{"compound": "MoB2", "space_group": "No. 166", "system": "B hopping between interstitial positions, path: the easiest", "method": "ML-r2SCAN on a learned potential's paths", "migration energy [eV]": 1.48}
{"compound": "MgFeAlTe4", "space_group": "No. 156", "system": "Al vacancy hopping, ion charge: 1, path: the easiest", "method": "ML-HSE06 on a learned potential's paths", "migration energy [eV]": 0.87}
{"compound": "ScGeNbO6", "space_group": "No. 151", "system": "Ge vacancy hopping, ion charge: 2, path: the easiest", "method": "ML-HSE06 on a learned potential's paths", "migration energy [eV]": 2.22}
{"compound": "Zn4FeSe5", "space_group": "R3m", "system": "Fe migration by the interstitial mechanism, charge: 2, path: the easiest", "method": "ML-r2SCAN+rVV10 on a learned potential's paths", "migration energy [eV]": 0.92}
{"compound": "Pd2AgAu3", "space_group": "No. 70", "system": "Au vacancy hopping, path: the easiest", "method": "ML-r2SCAN on a learned potential's paths", "migration energy [eV]": 0.89}
{"compound": "Ba2ZnP2", "space_group": "No. 72", "system": "Zn vacancy hopping, ion charge: 2, path: the easiest", "method": "ML-r2SCAN+rVV10 on a learned potential's paths", "migration energy [eV]": 1.53}
{"compound": "Sr5ZnAg2Ir2Rh4", "space_group": "No. 140", "system": "Sr vacancy hopping, path: the easiest", "method": "ML-r2SCAN on a learned potential's paths", "migration energy [eV]": 0.71}
{"compound": "HGaO2", "space_group": "R-3m", "system": "H migration by the vacancy mechanism, charge: 1, path: the easiest", "method": "ML-r2SCAN on a learned potential's paths", "migration energy [eV]": 0.89}
{"compound": "PbTiO3", "space_group": "No. 99", "system": "Pb hopping between interstitial positions, ion charge: 2, path: the easiest", "method": "ML-r2SCAN on a learned potential's paths", "migration energy [eV]": 0.20}
{"compound": "DyTcB2", "space_group": "No. 62", "system": "Dy vacancy hopping, path: the easiest", "method": "ML-r2SCAN on a learned potential's paths", "migration energy [eV]": 2.34}
{"compound": "VZn3Si2Mo5", "space_group": "P-3m1", "system": "Zn migration by the vacancy mechanism, path: the easiest", "method": "ML-r2SCAN on a learned potential's paths", "migration energy [eV]": 0.52}
{"compound": "LuGaO3", "space_group": "No. 62", "system": "Lu vacancy hopping, ion charge: 3, path: the easiest", "method": "ML-r2SCAN on a learned potential's paths", "migration energy [eV]": 3.46}
{"compound": "La3BiO6", "space_group": "R-3", "system": "La migration by the interstitial mechanism, charge: 3, path: the easiest", "method": "ML-r2SCAN on a learned potential's paths", "migration energy [eV]": 1.31}
{"compound": "rutile-type TeO2", "system": "O vacancy hopping, path: the easiest", "method": "ML-r2SCAN+U on a learned potential's paths", "migration energy [eV]": 0.66}
{"compound": "ordered In0.5Ga0.5Sb", "space_group": "No. 115", "system": "Ga vacancy hopping, ion charge: 3, path: the easiest", "method": "ML-HSE06 on a learned potential's paths", "migration energy [eV]": 1.68}
{"compound": "Nb2Ru5CuC2", "space_group": "No. 127", "system": "Ru hopping between interstitial positions, path: the easiest", "method": "ML-r2SCAN on a learned potential's paths", "migration energy [eV]": 0.54}
{"compound": "Li2CaGeO4", "space_group": "No. 56", "system": "Li vacancy hopping, ion charge: 3, path: the easiest", "method": "ML-r2SCAN on a learned potential's paths", "migration energy [eV]": 0.59}
{"compound": "ordered Cs0.75Rb0.25TiAlO4", "space_group": "No. 216", "system": "O vacancy hopping, ion charge: -2, path: the easiest", "method": "ML-r2SCAN+U on a learned potential's paths", "migration energy [eV]": 0.82}
{"compound": "Bi2SeS2", "space_group": "P21/m", "system": "S migration by the interstitial mechanism, path: the easiest", "method": "ML-HSE06 on a learned potential's paths", "migration energy [eV]": 0.55}
{"compound": "ordered In0.25Al0.75Sb", "space_group": "No. 215", "system": "Al hopping between interstitial positions, ion charge: 3, path: the easiest", "method": "ML-HSE06 on a learned potential's paths", "migration energy [eV]": 0.97}
{"compound": "Nd2Mo2O7", "space_group": "No. 88", "system": "Mo vacancy hopping, ion charge: 2, path: the easiest", "method": "ML-r2SCAN+U on a learned potential's paths", "migration energy [eV]": 2.07}
{"compound": "Ca2P2O7", "space_group": "No. 2", "system": "Ca vacancy hopping, ion charge: 2, path: the easiest", "method": "ML-HSE06 on a learned potential's paths", "migration energy [eV]": 1.55}
{"compound": "inverse spinel Zn2SnO4", "space_group": "No. 91", "system": "Zn hopping between interstitial positions, ion charge: 2, path: the easiest", "method": "ML-r2SCAN on a learned potential's paths", "migration energy [eV]": 0.32}
{"compound": "Ba6Co6IrRh2", "space_group": "No. 131", "system": "Co hopping between interstitial positions, path: the easiest", "method": "ML-r2SCAN on a learned potential's paths", "migration energy [eV]": 0.83}